These calculated values have been blurred a little, so none is exact

{"formula": "germanium (Ge)", "case": "H_{i}-C_{Ge} pair", "xc": "approximate HSE06", "remark": "at or just beyond a band edge in HSE06", "donor level (1+/0) above E_v [eV]": 0.2}
{"formula": "zinc(II) selenide (ZnSe)", "case": "Cl_{Se}-Al_{Zn} pair", "xc": "approximate HSE06", "binding energy E_b for Al_{Zn}[1+] + Cl_{Se}[1+] ⇌ (Al_{Zn}-Cl_{Se})[2+] (isolated defects minus complex) [eV]": -0.78}
{"formula": "monoclinic HfO2", "sg": "P21/c", "case": "S on O's site next to Ti on Hf's site", "xc": "approximate HSE06", "binding energy E_b for neutral pair from neutral constituents (isolated defects minus complex) [eV]": 1.2}
{"formula": "aluminum nitride (AlN)", "case": "Ti_{Al}-Be_{Al} pair", "xc": "approximate HSE06", "donor level (1+/0) above E_v [eV]": 0.42}
{"formula": "HZO (HfZrO4)", "sg": "Pc", "case": "Si_{Hf}-Al_{Hf} pair, an ordered alloy", "xc": "approximate HSE06", "acceptor level (0/1-) above E_v [eV]": 0.98}
{"formula": "4H-silicon carbide", "sg": "P6_3mc", "case": "P_{Si}-B_{C} pair", "xc": "approximate HSE06", "binding energy E_b for B_{C}[0] + P_{Si}[1+] ⇌ (B_{C}-P_{Si})[1+] (isolated defects minus complex) [eV]": 0.88}
{"formula": "α-aluminium oxide", "case": "H_{i}-Y_{Al} pair", "xc": "approximate HSE06", "transition level (1+/1-) above E_v [eV]": 5.18}
{"formula": "hexagonal La2O3", "sg": "P-3m1", "case": "Y on La's site next to a vacancy of O", "xc": "approximate HSE06", "remark": "a level of Y_La(-1) may be missing", "binding energy E_b for n-type limit, E_F = E_c (isolated defects minus complex) [eV]": -0.33}